Machine-learning estimates, not calculations

Compound  Theory  Remark  Result
P-3m1 CaCd2P2(0001) on P43212 ZnP2(001)  surrogate r²SCAN+rVV10  -  ideal work of separation (W<sub>sep</sub>) 0.7 J m⁻²
NbC(001) covered by Sr(111)  surrogate r²SCAN+rVV10  this method has passed no lab check, and failed one on pairs that react  separation work 1.4 J m⁻²